compound  symmetry  case  method  result
layered perovskite La₂Li₂O₁₀Ti₃  -  (0 0 1) surface, from the bulk band edges  ML-HSE06  electron affinity 2.66 eV
MgₓHg₁₋ₓSe (x = 0.3125)/CdS₁₋ₓSeₓ (x = 0.875) interface, (001) orientation, at the in-plane lattice constant of InP  -  -  ML-HSE06 with spin–orbit coupling  predicted second layer's gap 1.41 eV
Ca4Bi3Ga5  P-6m2  -  ML-r2SCAN  permittivity at 633 nm (ε1) 11.9
trigonal Ag₅Cr₃O₁₂  P3̄m1, trigonal  -  ML-r2SCAN  Young's modulus 32.9 GPa